| crystal | space group | functional | remark | result |
|---|---|---|---|---|
| non-crystalline Hf55H45 (2.182 g/cm3) | - | ML-r²SCAN with HSE06's shift | a learned potential made the glass; this method failed a lab check | refractive index at 633 nm 2.582 |
| Hf3Ni4Bi4 | I-42m | ML-r2SCAN | - | E_coh (SOC) 4.30 eV/atom |